Machine-learning estimates, not calculations

ML-r²SCAN+rVV10 predicts that the Ce (111)/MoN-terminated MoN (112̄0) (δ-MoN type) interface (remark: this method has passed no lab check, and failed one on pairs that react) has a work of separation W_sep of 3.52 J/m2.
ML-r²SCAN+rVV10 predicts that CrSi2-type NbGe₂ (0001) grown on cubic PdCu₃ (111) has a work of separation W_sep of 3.34 J/m2.